Estimates, from a fitted model

For each compound: ML-estimated highest phonon frequency [cm⁻¹]; ML-estimated average volume per atom [Å³]; ML-estimated formation energy [eV/atom]; ML-estimated modulus of compression [gigapascals]
Cu3S3ICl | 390, 21.4, -0.34, 47
CsSi2Au | 510, 30.5, -0.13, 28
Cr0.04Bi0.96TeO4 | 800, 14.10, -1.27, 70
EuTiNbO6 | 860, 12.20, -3.29, 160
Si17W12N8O58 | 1300, 14.74, -2.39, 54
Li2.1Mn3Ni0.9O8 | 650, 9.71, -1.96, 120
Ag0.1Na0.9BH8O7 | 3700, 8.67, -1.35, 26
CH4ClO4 | 4000, 10.77, -0.91, 14
Ba3Sr6Sn2Te3O20 | 750, 15.07, -2.52, 100
Co(CO)2 | 2000, 15.10, -0.68, 39